ML-r²SCAN gives NbCoFe3 (Cmcm) a plasma frequency of 3.60 eV. ML-r²SCAN+rVV10 predicts that Ba2Zn4Cd4Cu5Ni2 (C2) has a plasma frequency of 4.05 eV. ML-r²SCAN gives Co2MnB2 (Immm) a plasma frequency of 4.35 eV. ML-r²SCAN predicts that Ti3WC4 (Cc) has a plasma frequency of 3.82 eV. ML-r²SCAN predicts that Sr6Mg3NbZn14 (Pmn21) has a plasma frequency of 2.49 eV. ML-r²SCAN gives Ag6TiSb (P4/mmm) a plasma frequency of 3.56 eV. ML-r²SCAN predicts that LaCu2Au3 (Imm2) has a plasma frequency of 4.02 eV. ML-r²SCAN predicts that Y3Pd2Au (P4/mmm) has a plasma frequency of 5.71 eV. ML-r²SCAN predicts that ZrTi2Ge (I4/mmm) has a plasma frequency of 3.07 eV. ML-r²SCAN gives La2AgSn (P21/m) a plasma frequency of 1.95 eV. ML-r²SCAN predicts that Ba2CaLaY15Sc9 (P31m) has a plasma frequency of 1.41 eV. ML-r²SCAN predicts that MnFe3Si4 (R3) has a plasma frequency of 1.73 eV. ML-r²SCAN predicts that Mo5Cr11 (Pm) has a plasma frequency of 2.84 eV. ML-r²SCAN predicts that Mg3Al16Co4Ni23 (Immm) has a plasma frequency of 3.48 eV. ML-r²SCAN predicts that Sr6Al6Ga3AgIr2 (Cm) has a plasma frequency of 2.86 eV. ML-r²SCAN gives Ba2CaTaO6 (Pm-3m) a plasma frequency of 1.59 eV.